Machine-learning estimates for possibly hypothetical materials (not calculations):

According to ML-r²SCAN, InW<sub>4</sub>Se<sub>8</sub> (F-43m, No. 216) has a ħω_p of 0.84 eV.

At the ML-r²SCAN level, Ho<sub>5</sub>Mo<sub>3</sub> (P6<sub>3</sub>/mcm, No. 193) shows a ħω_p of 2.04 eV.

At the ML-r²SCAN level, La<sub>3</sub>UIn<sub>11</sub>Co (P-62m, No. 189) shows a ħω_p of 2.35 eV.

According to ML-r²SCAN, NbMo<sub>4</sub> (I4/mmm, No. 139) has a ħω_p of 7.21 eV.

At the ML-r²SCAN level, CaFe<sub>2</sub>Si<sub>2</sub> (I4/mmm, No. 139) shows a ħω_p of 2.37 eV.

According to ML-r2SCAN+rVV10, RhTi<sub>6</sub>S<sub>12</sub> (R-3m, No. 166) has a ħω_p of 2.02 eV.

According to ML-r²SCAN, MnTa3Te8 (Pm) has a ħω_p of 1.78 eV.

According to ML-r²SCAN, KLiAg<sub>12</sub>F<sub>10</sub> (Cmm2, No. 35) has a ħω_p of 2.32 eV.